Approximate values from a learned model.

When glassy (GeO2)0.667(Al2O3)0.333 is calculated with an ML model of a learned potential, the density is 3.31 g/cm³.
When a cubic CdTe(110)/orthorhombic SrCO3(101) heterostructure is calculated with ML-r2SCAN+rVV10 with HSE06 band edges, the valence offset (film less substrate) is 2.14 eV.
When glassy Zr23Si54N23 (at.%, 2.949 g/cc) is calculated with ML-r2SCAN+rVV10 (remark: a learned potential made the glass), the formation energy is -0.52 eV/atom.
We ran ML-RPBE on NaCu28In22Ga5 (001) [C2/m] and found that its adsorption energy of O by RPBE is 0.62 eV.
When a single Mo ↔ Sn site swap in MoSn2 [P6_222] (charge: 0) is calculated with ML-r2SCAN meta-GGA, the energy to exchange two nearby atoms is 2.92 eV.
When amorphous B71H24Mg5 at 1.439 g/cm³ is calculated with ML-r2SCAN+rVV10 (remark: a learned potential made the glass), the Young's modulus is 79 GPa.
We ran ML-r2SCAN+rVV10 on Th(NO3)2(OGa)2·2H2O [C2/c] and found that its bulk modulus is 76 GPa.
We ran ML-r2SCAN meta-GGA on amorphous Zr46Te32P22 oxide (remark: a learned potential made the glass) and found that its static dielectric constant is 15.1.
When the AlAsSb (Sb fraction 0.1875)/SiGe (Ge fraction 0.03125) heterojunction on a (110) Ge substrate is calculated with ML-HSE06+SOC (remark: this method failed a lab check), the electron barrier from the first layer into the second is -0.29 eV.
When monolayer h-BN on ZrSiSe is calculated with ML-r2SCAN+rVV10, the unrelaxed work of separation is 0.27 J/m².
We ran ML-HSE06 hybrid DFT on Mn on Y's site in YVO4 [I41/a] (remark: further charges may be stable) and found that its transition level above valence band (0/-1) is 1.50 eV.
When Rb2SrPaTe4 [P2/m] is calculated with ML-HSE06 hybrid DFT, the estimated band gap is 2.01 eV.
We ran ML-r2SCAN meta-GGA on amorphous SiO2/HfO2 with a mixed-oxide dipole layer (75% U, 25% Gd) (remark: a learned potential made the glass; this method failed a lab check; the HfO2 is largely crystalline) and found that its threshold shift is -0.213 V.
When TiCo3BSbC2 [P-1] is calculated with ML-r2SCAN meta-GGA, the bulk modulus is 153 GPa.
When Li2FeSnSe4 [I-42m] (at 300 K) is calculated with ML-r2SCAN meta-GGA, the isotopically pure lattice thermal conductivity is 6.6 W/(m K).
We ran ML-r2SCAN meta-GGA on Mg3Te2S (101) [Cc] and found that its surface energy is 0.45 J/m².
We ran ML-r2SCAN+U on KScO2 [I41/amd] and found that its formation energy is -3.00 eV per atom.
When glassy (SnO2)0.473(Al2O3)0.237(In2O3)0.191(Ga2O3)0.099 is calculated with ML-r2SCAN+rVV10 (remark: a learned potential made the glass), the Young's modulus is 129 GPa.
We ran an ML model of a dielectric-dependent hybrid+SOC on the AgNbO3/PbHf0.25Ge0.75O3 heterojunction on a (001) NaSbO3 substrate (remark: this method failed a lab check) and found that its electron barrier from the first layer into the second is 0.92 eV.
We ran ML-r2SCAN meta-GGA on BaSrSiSn2 [R3m] and found that its formation energy is -0.56 eV per atom.
When Zr2W3Fe (001) [P-4m2] is calculated with ML-r2SCAN meta-GGA, the surface energy is 2.65 J/m².
We ran ML-r2SCAN+rVV10 on glassy Si10B12C78 (at.%, 2.232 g/cc) (remark: a learned potential made the glass) and found that its Young's modulus is 230 GPa.
We ran ML-RPBE on La3MgAlCu3AsS7 (11-20) [P3m1] and found that its adsorption energy of N by RPBE is 0.92 eV.
When Ag3LiS2 [I4_1/a] is calculated with ML-r2SCAN meta-GGA, the electronic permittivity is 7.35.
When amorphous W46Ge24S24Te6 is calculated with ML-r2SCAN+rVV10 (remark: a learned potential made the glass), the density is 10.67 g/cm³.
When the (212) surface of SrLa4Ag5 [P4/mmm] is calculated with ML-r2SCAN meta-GGA, the surface energy is 0.82 J/m².
We ran ML-HSE06 hybrid DFT on F on O's site in V2O3(SeO4)2 [C2/c] (remark: further charges may be stable) and found that its transition level above valence band (+1/0) is 2.02 eV.
We ran ML-r2SCAN meta-GGA on InGaAs2(001) covered by NiAl and found that its interface energy is 1.29 J/m².
When BaCdTe2 (10-11) [R3m] is calculated with ML-r2SCAN+rVV10, the ionization energy is 4.91 eV.
When Bi7CoSb24S48 [P1] is calculated with ML-r2SCAN+rVV10 (remark: without LO-TO splitting), the highest zone-center phonon is 359 cm⁻¹.
When V(O) in Al2Si4O11 [P-1] is calculated with ML-r2SCAN+rVV10 with HSE06 band edges (remark: further charges may be stable), the transition level above valence band (0/-1) is 6.18 eV.
When the InGaAs (In fraction 0.6875)/In0.4375Al0.5625As0.4375Sb0.5625 heterojunction on a (001) In0.75Al0.25As substrate is calculated with ML-HSE06+SOC (remark: this method failed a lab check), the hole barrier from the first layer into the second is -0.26 eV.